Within ML-r²SCAN+rVV10, the 1L-Bi2Se3/Td-MoTe2 interface is found to have an ideal work of separation (unrelaxed) of 0.26 J/m².
Within ML-r²SCAN, the amorphous Al2O3/Ca interface (remark: a learned potential made the glass; this method failed a lab check) is found to have an effective workfunction Φ_eff of 3.26 eV.
Within ML-GGA-PBEsol, NiHf3 [I4/mmm] is found to have an electrical resistivity at 300 K of 65 uOhm cm.
Within ML-r²SCAN with HSE06 band edges, LaC2 on N-terminated diamond(001) (remark: this method failed a lab check) is found to have an electron barrier height of 3.30 eV.
The (101) surface of Ca2ScTaO6 [P-1] was studied in ML-r²SCAN, where its γ_surf equals 1.37 J/m².
amorphous Sb68Se32 was studied in ML-r²SCAN+rVV10 (remark: a learned potential made the glass), where its modulus of elasticity equals 27.0 GPa.
Ba4SeS3 [C2/m] was studied in ML-r²SCAN, where its isotropic average of the lattice thermal conductivity tensor at 300 K without isotopic disorder (phonon Boltzmann equation, r2SCAN meta-GGA) equals 4.6 W m-1 K-1.
Within ML-HSE06+SOC, the InxGa1−xP (x = 0.1875)/InxAl1−xP (x = 0.3125) heterojunction, strained to In0.5Al0.5P (001) (remark: this method failed a lab check) is found to have a CBO (In0.3125Al0.6875P − In0.1875Ga0.8125P) of -0.18 eV.
a V3Sn/4H-SiC(000-1) Schottky contact was studied in ML-r²SCAN, where its γ_int equals 1.53 J/m².
Y4C2SbS [P-6m2, hexagonal] was studied in ML-r²SCAN+rVV10, where its formation enthalpy equals -1.21 eV/atom.
the β-Ga2O3/β-AlInxGa1−xO3 (x = 0.25) heterojunction, strained to β-In0.25Ga1.75O3 (010) was studied in an ML model of a dielectric-dependent hybrid+SOC (remark: this method failed a lab check), where its CBO (β-AlIn0.25Ga0.75O3 − β-Ga2O3) equals 0.62 eV.
Within ML-r²SCAN, Ca5Zn2B4S13 [P-1, triclinic] is found to have a hole effective mass of 2.73 m0.
ordered Sn0.5Si0.5N2 [P-42c, tetragonal] was studied in ML-r²SCAN+rVV10 (remark: without LO-TO splitting), where its highest-frequency Γ mode without LO–TO splitting equals 1419 cm⁻¹.
Within ML-r²SCAN on a learned potential's paths, S_i migration in CrAgS2 [P6_3/mmc, hexagonal] (ion charge: 1, path: the easiest) is found to have an activation energy for migration of 0.49 eV.
Within ML-r²SCAN, SrMg2Co2B2 [Pma2] is found to have a plasma frequency ωp of 2.78 eV.
Within ML-r²SCAN+rVV10, a film of TiC(100) [Fm-3m] on BaI2(100) [Pnma] (remark: this method failed a lab check) is found to have a work of separation (WoS) of 0.28 J/m².
InAg8Sc [P4/m, tetragonal] was studied in ML-r²SCAN, where its shear elastic modulus equals 27.9 GPa.
AgMgRbAs2PS8 [P1, triclinic] was studied in ML-r²SCAN (remark: without LO-TO splitting), where its highest-frequency Γ mode without LO–TO splitting equals 535 cm⁻¹.
Pd3S2Au4 [C2/m] was studied in ML-r²SCAN, where its plasma frequency ωp equals 3.33 eV.
a-Ga–Ge–Se (19 at.% Ga, 39 at.% Ge and 42 at.% Se) was studied in ML-r²SCAN+rVV10 (remark: a learned potential made the glass), where its modulus of elasticity equals 47.3 GPa.
a-SiS (atomic ratio Si:S = 60:40) was studied in an ML model of a learned potential, where its mass density (ρ) equals 2.39 g cm⁻³.
Within ML-r²SCAN, Rh5Tl5Ga2 [C2/m, monoclinic] is found to have an electrical resistivity at 300 K of 47 uOhm cm.
a-ZrGaMgOx (Zr:Ga:Mg = 52:33:15) was studied in ML-r²SCAN+rVV10 (remark: a learned potential made the glass), where its mass density (ρ) equals 5.09 g cm⁻³.
Ta and Zn on each other's sites in Ba3ZnTa2O9 [P-3m1] (charge: 0) was studied in ML-r²SCAN, where its total energy change on exchanging the positions of two nearby atoms equals 1.18 eV.
Within ML-r²SCAN, Fe–Nb–B metallic glass (78 at.% Fe, 8 at.% Nb and 14 at.% B) (remark: a learned potential made the glass) is found to have an energy of formation from the elements of 0.07 eV/atom.
C16H13BrO4 [P-1, triclinic] was studied in ML-HSE06, where its estimated E_gap equals 3.56 eV.
Zr2Pd9Sb [P4/mmm] was studied in ML-r²SCAN, where its B0 equals 175 GPa.
Within ML-r²SCAN+rVV10, a-Ge–Si–Se (11 at.% Ge, 31 at.% Si and 58 at.% Se) (remark: a learned potential made the glass) is found to have an energy of formation from the elements of -0.29 eV/atom.
Nb–P metallic glass (89 at.% Nb and 11 at.% P) was studied in ML-r²SCAN (remark: a learned potential made the glass), where its mass density (ρ) equals 7.97 g cm⁻³.
P-3m1 Hf2N2S(01-11) on Pmc21 AlGaN2(010) [wurtzite (10-10)] was studied in ML-r²SCAN+rVV10 with HSE06 band edges, where its VBO (Hf2N2S − AlGaN2) equals 1.50 eV.
Within ML-r²SCAN+rVV10, the HgCsBrCl2(100) surface [Cmmm, orthorhombic] is found to have a γ_surf of 0.23 J/m².
NaCr2Te4 [P-1] was studied in ML-r²SCAN+rVV10, where its shear elastic modulus equals 14.6 GPa.